Machine-learning estimates, not calculations

We ran surrogate r2SCAN+rVV10 on P-3m1 Cs₂PtC₂(11-20) with a Fm-3m LiF(100) overlayer and found that its work of separation is 0.4 J/m².
We ran surrogate r2SCAN+rVV10 on Fm-3m Ni(111) on Cmcm YSi(001) and found that its work of separation is 3.1 J/m².
When R-3c NdAlO3(10-14) on F-43m BeSe(110) is calculated with surrogate r2SCAN+rVV10, the work of separation is 1.1 J/m².
When P63/mmc InSe(0001) on Fm-3m LiH(100) is calculated with surrogate r2SCAN+rVV10, the work of separation is 0.3 J/m².
We ran surrogate r2SCAN+rVV10 on P6₃/m Si₃N₄(10-10) with a Fm-3m Rb₂Se(110) overlayer and found that its work of separation is 1.6 J/m².
When In(101) deposited on rutile-type GeO₂(100) is calculated with surrogate r2SCAN+rVV10 (remark: this method failed a lab check: a work of adhesion's change between two substrates), the work of separation is 0.5 J/m².
When Fd-3m YNi2(111) on Im-3m Nb(110) is calculated with surrogate r2SCAN+rVV10, the work of separation is 3.2 J/m².
When RuAl(110) deposited on SrVO₃(110) is calculated with surrogate r2SCAN+rVV10 (remark: this method has passed no lab check, and failed one on pairs that react), the work of separation is 1.8 J/m².
We ran surrogate r2SCAN+rVV10 on Fm-3m NdN(100) with a Pa-3 PdAs₂(100) overlayer (remark: this method failed a lab check: work of separation) and found that its work of separation is 1.4 J/m².
We ran surrogate r2SCAN+rVV10 on C2/m Ni3Sn4(100) on Fm-3m La(100) and found that its work of separation is 2.9 J/m².
We ran surrogate r2SCAN+rVV10 on Fm-3m Mg₂Ge(110) with a P6₃/mmc Sm(0001) overlayer (remark: this method failed a lab check: work of separation) and found that its work of separation is 1.7 J/m².
We ran surrogate r2SCAN+rVV10 on Pnnm Bi₂O₂S(011) with a P6₃/m Si₃N₄(0001) overlayer and found that its work of separation is 1.6 J/m².
We ran surrogate r2SCAN+rVV10 on P-3m1 CaMg₂N₂(0001) with a Cc Ga₂S₃(010) overlayer and found that its work of separation is 0.8 J/m².
We ran surrogate r2SCAN+rVV10 on Fm-3m VN(100) with a P-42₁c Pd₄S(110) overlayer and found that its work of separation is 2.3 J/m².
We ran surrogate r2SCAN+rVV10 on P-3m1 Ho₂O₂Se(01-11) with a Fm-3m InTe(111) overlayer (remark: this method failed a lab check: work of separation) and found that its work of separation is 0.6 J/m².
We ran surrogate r2SCAN+rVV10 on Fm-3m VH2(111) on R-3m Sb(0001) and found that its work of separation is 0.6 J/m².
We ran surrogate r2SCAN+rVV10 on I4₁/a NbO₂(100) with a Pbcn Mo₂C(101) overlayer (remark: this method failed a lab check: work of separation) and found that its work of separation is 2.4 J/m².
When P6₃/mmc Mg(10-11) with a Pnma Ni₂Ge(001) overlayer is calculated with surrogate r2SCAN+rVV10, the work of separation is 3 J/m².
When P-4m2 AlGaAs₂(112) [zincblende (110)] with an Im-3m W(110) overlayer is calculated with surrogate r2SCAN+rVV10 (remark: this method failed a lab check: work of separation), the work of separation is 2.9 J/m².
When Fddd TiGe₂(010) with a Pm-3m SrMg(100) overlayer is calculated with surrogate r2SCAN+rVV10, the work of separation is 2.1 J/m².
When Fm-3m Ag(111) with a Cmcm HfGe₂(021) overlayer is calculated with surrogate r2SCAN+rVV10, the work of separation is 1.8 J/m².
We ran surrogate r2SCAN+rVV10 on Pm-3m ScPt3(100) on P63/mmc Tm(10-10) and found that its work of separation is 4.7 J/m².
We ran surrogate r2SCAN+rVV10 on P42/mnm MnO2(110) on Pnnm RuP2(101) and found that its work of separation is 2.3 J/m².
We ran surrogate r2SCAN+rVV10 on P4/mmm FePd(101) on P312 SrGeTeO6(11-20) (remark: this method failed a lab check: work of separation) and found that its work of separation is 2 J/m².
We ran surrogate r2SCAN+rVV10 on Pm-3m CsPbBr₃(110) with a P4₂/mnm RuO₂(100) overlayer (remark: this method failed a lab check: work of separation) and found that its work of separation is 0.5 J/m².
When In(101) on Ta-ended TaN(0001) (ε-TaN structure) is calculated with surrogate r2SCAN+rVV10 (remark: this method has passed no lab check, and failed one on pairs that react), the work of separation is 3.5 J/m².
When Pbcn CaNb₂O₆(100) with a Pm-3m LaZn(110) overlayer is calculated with surrogate r2SCAN+rVV10 (remark: this method failed a lab check: work of separation), the work of separation is 1.5 J/m².
When I-42d AgInTe₂(110) with a F-43m ZnS(110) overlayer is calculated with surrogate r2SCAN+rVV10, the work of separation is 0.3 J/m².
We ran surrogate r2SCAN+rVV10 on Immm V₃B₄(110) with a Pm-3m SrMg(100) overlayer and found that its work of separation is 2.5 J/m².
When I4/mmm TiGa₃(001) with a P4₂/n Hf₃Ge(100) overlayer is calculated with surrogate r2SCAN+rVV10, the work of separation is 3.3 J/m².
We ran surrogate r2SCAN+rVV10 on P-3m1 CaMg₂Sb₂(10-11) with a Pm-3m RuAl(100) overlayer (remark: this method failed a lab check: work of separation) and found that its work of separation is 2.6 J/m².
When I4/mmm SrGa4(103) on Fm-3m TbTe(100) is calculated with surrogate r2SCAN+rVV10, the work of separation is 1 J/m².